Estimates, from a fitted model

For each compound: ML-estimated mean atomic volume [Å³]; ML-estimated enthalpy of formation ΔH_f [eV/atom]; ML-estimated shear modulus [GPa]
monoclinic H₈O₅Ga₂ (P2₁/c): 10.22, -1.07, 9.4
Cd₀.₇₅Mn₀.₂₅Y₂O₄: 14.38, -3.24, 57
Mg₁₃Co₆Ge₂₁: 17.50, -0.24, 46.1
Dy₂W₀.₄Te₀.₆Si₂O₁₃: 15.20, -2.53, 32.8
C2H9O7N4.9Cl0.1: 9.01, -0.50, 7.4
GaH₉C₃POF₃: 10.42, -0.81, 5.2
CaAlGeN3: 12.43, -1.09, 87
Te₇H₃IFNSe₃: 24.9, -0.12, 10.1
C₂H₅AsNCl: 11.97, -0.14, 6.2
K₂C₃S₅N₄: 19.46, -0.09, 7.2
Pd₅AuBr₂: 17.78, -0.24, 24.6
RbYSe2 (R-3m): 30.2, -2.00, 24.2
Ba₂DyVO₆: 15.38, -3.28, 63
Hg2SiS4 (I-4): 22.7, -0.49, 18.3
KFe2HP2O8: 12.10, -2.16, 33.5
rhombohedral As₃Pd₈ (R3): 15.08, -0.41, 27.2
Fe4P4Nb3O16: 12.05, -2.33, 47.9
Ca2Er2Mn2O: 23.1, -0.90, 29.6
Ba₃(SiNb₂)₂: 26.8, -0.29, 24.2
B3Ni2O7: 8.49, -2.21, 105
orthorhombic LiSiBH₂O₅ (Pna2₁): 9.14, -2.35, 37.6
TeH₉O₃Se₂F₅: 11.78, -1.08, 7.6
CsNa8P6Ga3: 23.7, -0.58, 18.3
Hg₂PClO₄: 15.25, -1.50, 20.0